Estimated by a model fitted to DFT

We ran surrogate HSE06 on the P_O-V_O complex in ferroelectric orthorhombic HfO2 and found that its pair binding energy (P_O(-1) + v_O(-2) → P_O–v_O(-3)) is 0.33 eV.